Surrogate-model predictions

{"formula": "B2 HoMg(100) with an orthorhombic Mo2C(111) overlayer", "xc": "estimated r2SCAN+rVV10", "work of separation [J/m²]": 3.5}
{"formula": "zircon-type YVO4(100) with a rhombohedral KDyS2(0001) overlayer", "xc": "estimated r2SCAN+rVV10", "work of separation [J/m²]": 0.3}
{"formula": "P63/mmc Ru(10-10) on Fd-3m LaRu2(100)", "xc": "estimated r2SCAN+rVV10", "work of separation [J/m²]": 4.2}
{"formula": "La(001) on TiSi2(010) (C49 type)", "xc": "estimated r2SCAN+rVV10", "remark": "this method has passed no lab check, and failed one on pairs that react", "work of separation [J/m²]": 2.6}